{"formula": "GaNiCo3Rh2Si", "sg": "Pmn2_1", "case": "(010) facet", "xc": "ML-r²SCAN", "ΔE_Cl* (r2SCAN) [eV]": -1.2}